Calculated results with some random noise added

{"compound": "wurtzite AlN", "space_group": "P63mc", "system": "Sc on Al's site next to Zr on Al's site", "method": "approximate HSE06", "Eb for neutral defects (energy cost of separating the pair) [eV]": 0.52}
{"compound": "Ge-I", "system": "complex formed by a S substitutional and an interstitial O atom", "method": "approximate HSE06", "Eb for (S_Ge–O_i)[1+] formed from S_Ge[1+] + O_i[0] (energy cost of separating the pair) [eV]": 0.51}
{"compound": "wurtzite GaN", "system": "complex formed by a Sn-for-Ga substitution and a Ga vacancy defect", "method": "approximate HSE06", "Eb for (Sn_Ga–Vac_Ga)[2-] formed from Sn_Ga[1+] + Vac_Ga[3-] (energy cost of separating the pair) [eV]": 1.56}
{"compound": "HfSiO4", "space_group": "I4_1/amd, no. 141", "system": "complex formed by a F-for-O substitution and a Ti-for-Hf substitution", "method": "approximate HSE06", "Eb for (F_O–Ti_Hf)[0] formed from F_O[1+] + Ti_Hf[1-] (energy cost of separating the pair) [eV]": 0.85}